Compound, Space group, Method, Shear modulus [GPa]
tetragonal strontium gallium silicide (Sr5Ga2Si), No. 140, ML-r2SCAN, 16.5